The reference value for the ML-estimated band gap of MgHg4Rh2Se8 is 0.93 eV.
EuAuGe3? ML-estimated Debye characteristic temperature is 220 kelvins.
In the case of monoclinic InH3 (C2/m), the room-temperature ML-estimated ΔH_f is 0.47 eV atom⁻¹.
Similarly, the ML-estimated Debye temperature of Na(NiSe)2 is 223 K.
The ML-estimated thermal conductivity associated with Ba0.2Pb0.8S is 0.0106 W/(cm K).
Recall that the ML-estimated Debye characteristic temperature of Ni8Co5 is 485 K.
Worth remembering: Cd2Ga2Se3.5S1.5 has an ML-estimated band gap energy of 2.50 electronvolts.
Caption: AlAgSnSe2S unit cell. ML-estimated C_33: 60 GPa.
Product: Sr2MgN2
ML-estimated band gap: 1.86 eV
At 300 K, Ti6ScC4Si has an ML-estimated Poisson's ratio ν of 0.19.
Among its properties, K(RuSb3)4 has an ML-estimated room-temperature thermal conductivity of 2.35 W/(m K).
Table 1. Selected properties of Al9Co0.05CuNi9.95. ML-estimated Vickers hardness H_V: 4.34 GPa